All values below are estimates from a machine-learned model of what the named method would give, not calculations or measurements. Some random noise has been added.

Density functional theory with ML-predicted HSE06 puts the binding energy (separated minus paired, all defects neutral) for the Pd_Mg substitutional defect and substitutional Pd on the Mg site side by side in rock-salt MgO at 1.2 eV.
Entry for an interface between Cr and SiGe(001) containing Bi substituting for Si (remark: an idealized interface): ML-predicted r2SCAN interface segregation energy (lowest-energy interface site minus semiconductor bulk site) = about -1.1 eV.
For the work of separation (relaxed, with the impurity staying on whichever surface gives the lower energy) for the Tl(0001)/Al-ended aluminium diboride-type AlB2(0001) interface after the addition of an amount of C equivalent to 1.14 ML (remark: not checked against measurements), the ML-predicted r2SCAN value is 0.8 J/m2.
Turning to one Te atom in place of a host C atom with interstitial Au as its nearest neighbour in 4H-SiC, the ML-predicted HSE06 neutral-pair binding energy (positive when the pair is more stable than its separate neutral parts) amounts to 1.38 eV.
For the film-substrate work of separation (including relaxation, with the impurity remaining on the surface where it is more stable) for the Fe(110)/rock salt-type HfC(001) boundary decorated with 4.0 C atoms per square nanometre (remark: this method has passed no lab check, and failed one on pairs that react), the ML-predicted r2SCAN+rVV10 value is about 2.8 J/m².
The ML-predicted r2SCAN data give the relaxed film-substrate work of separation for an overlayer of Sn(100) on HfN(001) (rock salt structure) with S at a dose of 8.9e14 cm^-2 at the buried interface (remark: not checked against measurements) as 0.46 J/m².
If ML-predicted HSE06 is used for a single Nb interstitial next to the Mn_Ge substitutional defect in SiGe (F-43m), the resulting pair binding energy (neutral charge states, negative if unbound) is 2.86 eV.
System: the Ir(111)/K2NiF4-type Sr2TiO4(001) stack with 6.0e14 F atoms per square centimetre between the layers (remark: not checked against measurements); functional: ML-predicted r2SCAN; work of separation: 1.12 J/m2.
